Approximate values from a learned model for possibly hypothetical materials:

With ML-r2SCAN, we obtain for the VZnC(1 0 -1) surface (space group No. 8) a tensile surface stress τ averaged over in-plane directions of 1.64 N/m.
With ML-r2SCAN, we obtain for the (111) surface of ZnNi(CN)4 (space group P42/mcm) a tensile surface stress τ averaged over in-plane directions of -0.19 N/m.
With ML-r2SCAN, we obtain for the (11-20) surface of Na2Zr(OH)6 (space group P-3) a tensile surface stress τ averaged over in-plane directions of 0.18 N/m.
Calculations on the Co2ZrSn(1 1 0) surface (space group No. 225) with ML-r2SCAN yield a tensile surface stress τ averaged over in-plane directions of 2.49 N/m.
Calculations on the C3H6CdO6(2 0 -1) surface (space group No. 15) with ML-r2SCAN yield a tensile surface stress τ averaged over in-plane directions of 0.14 N/m.
With ML-r2SCAN, we obtain for the Ta2Ni9Sn(1 0 0) surface (space group No. 123) a tensile surface stress τ averaged over in-plane directions of 2.35 N/m.
Calculations on the CdS2O5(1 1 0) surface (space group No. 15) with ML-r2SCAN yield a tensile surface stress τ averaged over in-plane directions of 0.24 N/m.
With ML-r2SCAN, we obtain for the Mg2MnO4(1 1 0) surface (space group No. 227) a tensile surface stress τ averaged over in-plane directions of -0.50 N/m.
Calculations on the GeAs2Te4(01-18) surface (space group No. 166) with ML-r²SCAN+rVV10 yield a tensile surface stress τ averaged over in-plane directions of 0.05 N/m.
Calculations on the (10-11) surface of Ba9Fe3Sn9Bi13 (space group R-3m) with ML-r2SCAN yield a tensile surface stress τ averaged over in-plane directions of 0.30 N/m.
With ML-r2SCAN, we obtain for the Rb2Y4Cu4S9(0 0 1) surface (space group No. 12) a tensile surface stress τ averaged over in-plane directions of 0.14 N/m.
With ML-r2SCAN, we obtain for the PdAuAs2(10-11) surface (space group No. 164) a tensile surface stress τ averaged over in-plane directions of 0.63 N/m.